Q: What does ML-r2SCAN+rVV10 give for P5 Sb1 in Cmc2_1, #36?
A: The B0 is 26.6 GPa.

Task: estimate the ML-r2SCAN+rVV10 result for Li2Se4O6·2H2O in C2, #5.
Answer: B0 24.7 GPa

Q: What does ML-r2SCAN give for NiCuZnAl in F-43m?
A: The B0 is 157 GPa.

Q: What does ML-r2SCAN give for La7Sn3N2 (lanthanum tin nitride) in Cmmm, #65?
A: The B0 is 65 GPa.